Surrogate-model predictions

P-3m1 Zr5Te6(10-11) on P4/mmm CoPt(001) by ML-estimated r2SCAN+rVV10 → work of separation 2.33 J/m²
Mg2Sn(110) [Fm-3m] covered by RhSi(110) [P213] by ML-estimated r2SCAN+rVV10 (remark: this method failed a lab check: work of separation) → work of separation 1.9 J/m²
Pnma PtSi(100) on P63/mmc YCuO2(10-10) by ML-estimated r2SCAN+rVV10 (remark: this method failed a lab check: work of separation) → work of separation 1.5 J/m²
RbLaO2(0001) [R-3m] covered by TiSi(001) [Pnma] by ML-estimated r2SCAN+rVV10 (remark: this method failed a lab check: work of separation) → work of separation 0.49 J/m²
GeTe(110) [Fm-3m] covered by TmAu(110) [Pm-3m] by ML-estimated r2SCAN+rVV10 (remark: this method failed a lab check: work of separation) → work of separation 1.69 J/m²
KLuS2(0001) [R-3m] covered by Ru(0001) [P63/mmc] by ML-estimated r2SCAN+rVV10 (remark: this method failed a lab check: work of separation) → work of separation 0.46 J/m²
Pt5Se4(001) [P21/c] covered by MgCu2(100) [Fd-3m] by ML-estimated r2SCAN+rVV10 → work of separation 1.97 J/m²
GeF2(011) [P212121] covered by HfC(100) [Fm-3m] by ML-estimated r2SCAN+rVV10 (remark: this method failed a lab check: work of separation) → work of separation 1.4 J/m²
NaScO2(0001) [R-3m] covered by HfMo2(111) [Fd-3m] by ML-estimated r2SCAN+rVV10 (remark: this method failed a lab check: work of separation) → work of separation 1.62 J/m²
MgGeN2(100) [Pna21] covered by Nb(110) [Im-3m] by ML-estimated r2SCAN+rVV10 (remark: this method failed a lab check: work of separation) → work of separation 2.98 J/m²
I4/mmm SrGa4(112) on F-43m ScPdSb(100) by ML-estimated r2SCAN+rVV10 (remark: this method failed a lab check: work of separation) → work of separation 1.72 J/m²
NaTmS2(10-14) [R-3m] covered by Nb2Se(001) [C2/m] by ML-estimated r2SCAN+rVV10 (remark: this method failed a lab check: work of separation) → work of separation 0.79 J/m²
Ag2GeS3(100) [Cmc21] covered by Na2S(110) [Fm-3m] by ML-estimated r2SCAN+rVV10 → work of separation 0.46 J/m²
PbF2(110) [Fm-3m] covered by CuAu3(100) [Pm-3m] by ML-estimated r2SCAN+rVV10 (remark: this method failed a lab check: work of separation) → work of separation 0.62 J/m²
BaCu2S2(001) [Pnma] covered by MoO2(101) [P42/mnm] by ML-estimated r2SCAN+rVV10 (remark: this method failed a lab check: work of separation) → work of separation 1.09 J/m²
β-gallia-type Ga2O3(100)/Cu3Au(111) interface by ML-estimated r2SCAN+rVV10 (remark: this method failed a lab check: a work of adhesion's change between two substrates) → work of separation 0.75 J/m²